Read every value below as a machine-learned estimate of what the stated method would give, not as a calculation or measurement. Some random noise has been added.

Turning to the nearest-neighbour pair of the Be-on-Ge substitution and an interstitial Hf atom in SiGe, ordered as zinc blende (the real alloy is random), the ML-estimated HSE06 pair dissociation energy (energy needed to split the neutral pair into isolated neutral defects) amounts to 2.4 eV.
ML-estimated HSE06 | the Zn2V complex in silicon with a single F interstitial attached | trap binding energy (last interstitial only, all species neutral, positive if trapped) | 3.04 eV
In this work, the trap binding energy (last interstitial only, all species neutral, positive if trapped) for Ge containing one H atom in an interstitial position attached to the vacancy-centred InV cluster at the ML-estimated HSE06 level is 2.00 eV.
For reference, the ML-estimated HSE06 neutral-interstitial binding energy for the defect in Si made by adding interstitial Nb to the vacancy-dopant cluster P4V is about 1.6 eV.
The ML-estimated HSE06 result for the total binding energy (energy released on assembling the neutral cluster from isolated neutral defects) of the vacancy-centred Be2BV cluster in silicon is 3.48 eV.
At the ML-estimated HSE06 level, the association energy (energy released on pairing, with all species neutral) for an interstitial B atom immediately neighbouring an extra Ti atom between lattice sites in silicon is about 1.8 eV.
The ML-estimated HSE06 binding energy (drop in energy from two distant neutral defects to one neutral pair) for a complex of substitutional vanadium on the Ge site and a single Sb atom replacing Ge at nearest-neighbour separation in Ge (Fd-3m) is 0.82 eV.
